compound  symmetry  system  functional  remark  result
Imma BaAg2(011) on Pca21 PtGeSe(010)  -  -  ML-r2SCAN+rVV10 with HSE06 band edges  this method failed a lab check  Schottky barrier Φn 0.3 eV
NaCuZrSe2S  Cmcm, No. 63  -  ML-r2SCAN  -  formation enthalpy -1.3 eV/atom
β-Ga2O3(001) covered by VPt2  -  -  ML-r2SCAN with HSE06 band edges  this method failed a lab check  Schottky barrier Φn 0.4 eV
Ga3SbS6  R3, No. 146  V_S^{0}, S-rich growth conditions  ML-r2SCAN+rVV10  -  defect formation energy 1.8 eV
BaGe on AlP(001)  -  -  ML-r2SCAN with HSE06 band edges  this method failed a lab check  Schottky barrier Φn 0.5 eV
BL MnGa2Se4  -  -  ML-r2SCAN+rVV10  this method failed a lab check  interfacial work of separation 0.27 J/m²
film of niobium(110) (Im-3m) on titanium nitride (100) (Fm-3m)  -  -  ML-r2SCAN+rVV10  this method failed a lab check  separation work 2.8 J/m²
Zr2V13CoP9  P63/mmc  -  ML-r2SCAN  -  plasma energy 1.9 eV